At the ML-DFT-r2SCAN level, the (110) surface of ZnGa2SnAs4 [I-42m] shows an E_surf of 0.70 J m⁻².
At the ML-r²SCAN+rVV10 level, a (310)-oriented tetragonal CdAu2SnS4 surface [P-42c] shows an ionisation energy of 6.03 eV.
According to ML-r²SCAN+rVV10, SiO2(101) (P4_12_12)/LaNbO4(010) (C2/c) (remark: this method failed a lab check) has a W_sep of 2.07 J m⁻².
At the ML-DFT-r2SCAN level, hafnium in rhodium at 850 K shows a grain-boundary segregation free energy ΔG_seg of -0.33 eV.
At the ML-r²SCAN+U level, AlGa2F6 [C2/c] (remark: without LO-TO splitting) shows a highest-frequency Γ mode without LO–TO splitting of 672 1/cm.
According to ML-DFT-r2SCAN, tetragonal Mn5Se4 [I4/m] has an estimated VBM–CBM gap of 1.08 eV.
At the ML-r²SCAN with HSE06 band edges level, N on O's site in Li5TaO5 [C2/m] (in the growth that favours it most) (remark: further charges may be stable) shows a defect formation energy with EF halfway between the VBM and CBM of 1.02 eV.
At the ML-DFT-HSE06 level, rhombohedral KNiScWO6 [R3] shows an estimated VBM–CBM gap of 4.28 eV.
According to ML-r²SCAN with HSE06 band edges, the Na interstitial (Na_i) in monoclinic CdGeAsP [Cc] (in the growth that favours it most) (remark: further charges may be stable) has a defect formation energy with EF halfway between the VBM and CBM of 1.23 eV.
At the ML-DFT-r2SCAN level, WC/InGaP2(001) shows an interface energy of 2.15 J m⁻².
According to ML-r²SCAN+U+rVV10, with HSE06's ε∞, triclinic CsKMo3O10 [P-1] has a static dielectric constant κ of 8.5.
At the ML-DFT-r2SCAN level, a (110)-oriented cubic Cs4SnTe4 surface [P-43n] shows an ionisation energy of 3.81 eV.
According to ML-r²SCAN+rVV10 with HSE06 band edges, a Be substitutional on Se (Be_Se) in orthorhombic KCu2NbSe4 [Ama2] (remark: further charges may be stable) has a transition level ε(+1/0) measured from the VBM of 0.97 eV.
According to ML-DFT-HSE06, rhombohedral GdNb6InO12 [R3c] has an E_form of -2.53 eV/atom.
At the ML-r²SCAN+rVV10 level, NbRu(110) (P4/mmm)/Cu(111) (Fm-3m), lattice match 2 (remark: this method failed a lab check) shows a W_sep of 3.93 J m⁻².
According to ML-DFT-r2SCAN, ZrSnMoWO10 [C2/m] has a static dielectric constant κ of 21.7.
At the ML-r²SCAN+rVV10 level, Ga(010) on top of NbC(001) (rock salt type) (remark: this method failed a lab check) shows a W_sep of 1.56 J m⁻².
According to ML-r²SCAN+rVV10, a-ZrO2-Y2O3-SiO2 (molar ratio 58.8:17.6:23.5) (remark: a learned potential made the glass) has a ΔE_form of -3.59 eV/atom.
At the ML-DFT-r2SCAN level, Lu13Hf3 [Amm2] shows an E_form of 0.05 eV/atom.
At the ML-DFT-r2SCAN level, Pd3Pt2Sb2 [C2/m] shows an E_form of -0.33 eV/atom.
At the ML-DFT-HSE06 level, the (0001) surface of Rb3NaP2O6F2 [P-3m1] (from the bulk band edges) shows an ionisation energy of 5.89 eV.
According to ML-r²SCAN+rVV10, amorphous Ta52Na40Hf8 oxide (remark: a learned potential made the glass) has a density of 6.49 g/cc.
According to ML-DFT-r2SCAN, BaMg3Ag2 [C2/m] has a shear modulus of 13.7 GPa.
At the ML-HSE06 with spin–orbit coupling level, the Hg0.375Cd0.125Mg0.5Te/CdSe1−xTex (x = 0.8125) heterojunction on a (001) Cd0.5Mg0.5Te substrate (remark: this method failed a lab check) shows a valence band lineup (Hg0.375Cd0.125Mg0.5Te measured from CdSe0.1875Te0.8125) of -0.06 eV.
At the ML-r²SCAN+rVV10 with HSE06 band edges level, monolayer WSe2/Fe(110) (remark: this method failed a lab check) shows a ΦBn of 0.79 eV.
According to ML-r²SCAN+rVV10, Ag(001) on top of B-terminated Ta2B(001) (CuAl2 type) (remark: this method failed a lab check) has a W_sep of 2.64 J m⁻².
According to ML-r²SCAN+rVV10, Rh(001) on SrF2(110) (fluorite structure) (remark: this method failed a lab check) has a W_sep of 0.64 J m⁻².
According to ML-r²SCAN with HSE06's shift, a-ZrO2-P2O5-In2O3 (molar ratio 55.1:26.8:18.1) (remark: a learned potential made the glass; this method failed a lab check) has an estimated Tauc optical gap of 5.20 eV.
At the ML-r²SCAN+rVV10 level, Sr2Mg7Bi4PtN3 [R3m] shows an estimated VBM–CBM gap of 0.00 eV.
At the ML model of the study of adsorption in HSE06+D4 (starting from r²SCAN's structures) level, a (001)-oriented orthorhombic CaZnO2 surface [Pnma] shows an adsorption energy of fluorine from HSE06 with the D4 dispersion correction of 0.38 eV.
At the ML-r²SCAN+rVV10 level, orthorhombic RbCuNpS3 [Cmcm] shows an effective mass of electrons of 3.6 m0.
According to ML-DFT-r2SCAN, a neutral Mg vacancy (V_Mg) in tetragonal Ag3Mg6ZnGe2Te12 [I-42m] (Mg-rich) has an energy of formation of 2.42 eV.